Surrogate-model predictions for materials that may not exist.

crystal & method & remark & work of separation with slabs frozen at the interface geometry [J m-2] \\
\hline
crystalline Ir3WC4 on a-Al2O3 & ML-DFT (r2SCAN) & a learned potential made the glass & 1.27 \\
Zn3Sb on a-ZrO2, interfacial oxygen 2 nm⁻² & ML-DFT (r2SCAN) & a learned potential made the glass & 1.86 \\
crystalline NbTaC2 on a-SiO2 & ML-DFT (r2SCAN) & a learned potential made the glass & 0.94 \\
La3Pd on amorphous SiO2 & ML-DFT (r2SCAN) & a learned potential made the glass & 2.83 \\
Zr3Ba on a-ZrO2 & ML-DFT (r2SCAN) & a learned potential made the glass & 2.83 \\
ZnIr on a-Al2O3 & ML-DFT (r2SCAN) & a learned potential made the glass & 1.20 \\
Ru3Al on a-SiO2 & ML-DFT (r2SCAN) & a learned potential made the glass & 0.96 \\
Pt3Bi on a-SiO2 & ML-DFT (r2SCAN) & a learned potential made the glass & 0.10 \\
Ni3Be on a-HfO2, interfacial oxygen 4.5 nm⁻² & ML-DFT (r2SCAN) & a learned potential made the glass & 3.36 \\
Zr3Ta on a-ZrO2 & ML-DFT (r2SCAN) & a learned potential made the glass & 4.17 \\
crystalline Ta3ZrC4 on amorphous HfO2 & ML-DFT (r2SCAN) & a learned potential made the glass & 1.91 \\
ScTi on a-HfO2, interfacial oxygen 4.5 nm⁻² & ML-DFT (r2SCAN) & a learned potential made the glass & 3.96 \\
Sc3Os on a-HfO2 & ML-DFT (r2SCAN) & a learned potential made the glass & 3.66 \\
Ti3Zr on a-HfSiO4, interfacial oxygen 7 nm⁻² & ML-DFT (r2SCAN) & a learned potential made the glass & 2.07 \\
CaGa on a-ZrO2 & ML-DFT (r2SCAN) & a learned potential made the glass & 2.93 \\
crystalline Ag3Ni on a-Al2O3, interfacial oxygen 7 nm⁻² & ML-DFT (r2SCAN) & a learned potential made the glass & 2.33 \\